rhombohedral LaAlO3 (01-12) covered by RbTbSe2 (10-14) by ML-r²SCAN+rVV10 with HSE06 band edges (remark: 4f levels left out) → valence offset (film less substrate) 1.6 eV
ZnAs (001) covered by Na2PtO2 (001) by ML-r²SCAN+rVV10 with HSE06 band edges → valence offset (film less substrate) -0.3 eV
rhombohedral MoS2 (0001) covered by NdScO3 (100) by ML-r²SCAN+rVV10 with HSE06 band edges (remark: 4f levels left out) → valence offset (film less substrate) -1.4 eV
BP (110) covered by cubic ZnS (100) by ML-r²SCAN+rVV10 with HSE06 band edges → valence offset (film less substrate) -1.1 eV
Si (110) covered by In4Se3 (010), lattice match 2 by ML-r²SCAN+rVV10 with HSE06 band edges → valence offset (film less substrate) 0.1 eV
Si (110) covered by LaOF (001), lattice match 2 by ML-r²SCAN+rVV10 with HSE06 band edges → valence offset (film less substrate) -3.3 eV
hexagonal MoS2 (0001) covered by In4Sn3O12 (001) by ML-r²SCAN+rVV10 with HSE06 band edges → valence offset (film less substrate) -2.2 eV
ZnCN2 (110) covered by Lu2SiO5 (20-1) by ML-r²SCAN+rVV10 with HSE06 band edges → valence offset (film less substrate) -0.9 eV
hexagonal GaN (11-20) covered by RbCl (100), lattice match 2 by ML-r²SCAN+rVV10 with HSE06 band edges → valence offset (film less substrate) -2.3 eV
Ba4Ta2O9 (10-12) covered by SnF3 (100) by ML-r²SCAN+rVV10 with HSE06 band edges → valence offset (film less substrate) -0.5 eV
cubic Sn (110) covered by In6S7 (100) by ML-r²SCAN+rVV10 with HSE06 band edges → valence offset (film less substrate) -0.4 eV
AgCl (100) covered by LaOF (100) by ML-r²SCAN+rVV10 with HSE06 band edges → valence offset (film less substrate) -1.3 eV